Values estimated by a neural network for real and hypothetical materials

1. Nb2V5B2Mo12 in C2/m: ML-DFT-r2SCAN λ × ρ_0 12.8 ×10⁻¹⁶ Ω m²
2. monoclinic Ba15Zn10Co5Cu6 intermetallic in C2/m: ML-DFT-r2SCAN λ × ρ_0 45.5 ×10⁻¹⁶ Ω m²
3. orthorhombic Ta3V3Ga2Si4 (tantalum vanadium gallium silicide) in Pnma: ML-DFT-r2SCAN λ × ρ_0 28.3 ×10⁻¹⁶ Ω m²
4. tetragonal Sc4ZnMoC3Cl in P4/mmm: ML-DFT-r2SCAN λ × ρ_0 24.4 ×10⁻¹⁶ Ω m²
5. trigonal Y4Ni8GeSb5 in P3m1: ML-r²SCAN+rVV10 λ × ρ_0 22.1 ×10⁻¹⁶ Ω m²
6. tetragonal CrMn2AsN in I-42m: ML-DFT-r2SCAN λ × ρ_0 25.4 ×10⁻¹⁶ Ω m²
7. tetragonal ordered RhGa0.2Al0.8 in P4/mmm: ML-DFT-r2SCAN λ × ρ_0 19.5 ×10⁻¹⁶ Ω m²
8. SrMg8Zn4 in I4/mmm: ML-DFT-r2SCAN λ × ρ_0 15.6 ×10⁻¹⁶ Ω m²
9. tetragonal Ti4Cu4Hg intermetallic in P4/nmm: ML-DFT-r2SCAN λ × ρ_0 19.3 ×10⁻¹⁶ Ω m²
10. orthorhombic Sb2Ag in Cmcm: ML-DFT-r2SCAN λ × ρ_0 12.9 ×10⁻¹⁶ Ω m²
11. hexagonal Zr3GaFe3CuPd12 in P-6m2: ML-DFT-r2SCAN λ × ρ_0 23.6 ×10⁻¹⁶ Ω m²
12. tetragonal CoPdAl2 intermetallic in P4/mmm: ML-DFT-r2SCAN λ × ρ_0 11.4 ×10⁻¹⁶ Ω m²